These calculated values have been blurred a little, so none is exact.

Checked the approximate r2SCAN+rVV10 with HSE06 band edges CBO (ZrS3 relative to Sb2Te2Se) for a ZrS3/Sb2Te2Se van der Waals heterostructure and got -0.19 eV.
Property: CBO (Mo0.75W0.25Se2 relative to WSe2); system: Mo0.75W0.25Se2 on WSe2; approximate r2SCAN+rVV10 with HSE06 band edges value: -0.2 eV.
The value we adopt for the approximate r2SCAN+rVV10 with HSE06 band edges CBO (Mg(OH)2 relative to MoTe2) of a Mg(OH)2/MoTe2 van der Waals heterostructure is about 2.26 eV.
Question: For a WSe2/PtSe2 van der Waals heterostructure, what is the CBO (WSe2 relative to PtSe2) in approximate r2SCAN+rVV10 with HSE06 band edges? Answer: 1.06 eV.
Here the CBO (PtSe2 relative to MoTe2) for a PtSe2/MoTe2 van der Waals heterostructure is given by approximate r2SCAN+rVV10 with HSE06 band edges as -0.17 eV.
At the approximate r2SCAN+rVV10 with HSE06 band edges level, the CBO (GaSe relative to MoSi2N4) for a GaSe/MoSi2N4 van der Waals heterostructure is about 0.38 eV.
If you need the CBO (MoO3 relative to ZrNCl) for a MoO3/ZrNCl van der Waals heterostructure (remark: unreliable, as it has next to no gap), approximate r2SCAN+rVV10 with HSE06 band edges gives -1.9 eV.
Note on Mo0.75W0.25Te2 on WS2: CBO (Mo0.75W0.25Te2 relative to WS2) with approximate r2SCAN+rVV10 with HSE06 band edges is about -0.10 eV.
